According to ML-r²SCAN, ScAg5Zn6 [Immm] has a free-carrier plasma frequency of 5.13 eV. According to ML-r²SCAN+rVV10 with HSE06 band edges, a rhombohedral CdCl2(0001)/hexagonal ZnO(0001)B stack, coincidence cell 4 has a ΔE_v (CdCl2 relative to ZnO) of -2.98 eV.